Estimated by a model fitted to DFT

| formula | functional | remark | work of separation W_sep [J m-2] |
|---|---|---|---|
| I-4 Zr3Te(100) on Pbam PbZrO3(001) | ML-estimated r2SCAN+rVV10 | this method failed a lab check: work of separation | 2.19 |
| Fd-3m HfMo2(111) on P6322 Ni3N(0001) | ML-estimated r2SCAN+rVV10 | - | 5.26 |